Estimates for ideal, clean interfaces

With surrogate r²SCAN+rVV10, we obtain for AlN(11$\bar{2}$0) [P6$_3$mc] with an YAlO$_3$(001) [Pnma] overlayer a work of separation of 2.43 J/m².
Calculations on Cmcm Y3Ge4(001) on Pmc21 InGaN2(100) [wurtzite (11-20)] with surrogate r²SCAN+rVV10 (remark: this method failed a lab check: work of separation) yield a work of separation of 2.11 J/m².